Calculated results with some random noise added

HfO2 (P21/c), N migration by the vacancy mechanism, monoclinic, on O's site, paired with a vacancy of O, charge -1
functional: approximate HSE06 hybrid DFT
E_m along [0 1 0]: 3.8 eV